Surrogate-model predictions

ML-predicted r²SCAN run on 3C-silicon carbide, C-vacancy-assisted migration of C-site Nb, net charge +4 finished: migration barrier = 5.29 eV
estimated HSE06 run on BeO (space group P63mc), Mo migration by the interstitial mechanism, wurtzite, charge 0 finished: migration barrier = 1.61 eV